{"compound": "BaZnAsF", "space_group": "P4/nmm", "system": "neutral As vacancy, As-rich", "method": "ML-DFT (r2SCAN)", "E_form [eV]": 2.91}
{"compound": "AlAgLa2Se5", "space_group": "Cmc2_1", "system": "neutral Se vacancy defect (Vac(Se)), Se-rich", "method": "ML-r²SCAN+rVV10", "E_form [eV]": 2.32}